Properties predicted by machine learning for known or invented materials (not simulated directly).

ML-HSE06 gives Nb on the Si site in Ca2ZrTiSi2O10 [P-1, No. 2] (remark: further charges may be stable) a donor level (1+/0) above Ev of 4.06 eV.
ML-r2SCAN predicts that ScPdZn3 [Pm-3m, No. 221] has an E_f of -0.47 eV atom⁻¹.
ML-DD-r2SCANH with spin-orbit coupling gives Rb3CeSc2Se6 [C2/m, No. 12] a predicted Eg of 2.78 eV.
an ML model of the study of a defect (r2SCAN, against HSE06's band edges) gives interstitial Sn in In4GeS4 [Pa-3] (remark: further charges may be stable) a mid-gap defect formation energy in the most favourable chemical-potential limit of 1.24 eV.
ML-r2SCAN predicts that the (012) surface plane of NaTi2Zn5O7 [P-1, No. 2] has a surface energy σ of 0.67 J m⁻².
ML-PBEsol gives the (10-10) surface plane of VFeB [P-62m, No. 189] a surface energy σ of 3.72 J m⁻².
ML-HSE06 predicts that RePoRuPbO8 [I4_1/amd, No. 141] (remark: without LO-TO splitting) has a maximum zone-center phonon frequency (no LO-TO splitting) of 850 1/cm.
ML-r2SCAN predicts that a dilute Co impurity in Ru (ruthenium metal) [P6_3/mmc, No. 194] has a solution enthalpy referenced to the pure solute element of 0.57 eV.
ML-r2SCAN with HSE06 band edges gives ZnO(0001) covered by HfAl3 (remark: this method failed a lab check) a barrier height ΦBn of -0.77 eV.
ML-r2SCAN+D3 gives a-Ge–Si–Sb–Te (5 at.% Ge, 4 at.% Si, 5 at.% Sb and 86 at.% Te) (remark: a learned potential made the glass) a predicted electronic gap not counting tail states of 0.89 eV.
ML-r2SCAN+rVV10 predicts that InGaS [P-6m2, No. 187] (remark: without LO-TO splitting) has a maximum zone-center phonon frequency (no LO-TO splitting) of 279 1/cm.
ML-r2SCAN+rVV10 gives Ag2PbCdTe4 [I-4, No. 82] a predicted Eg of 0.00 eV.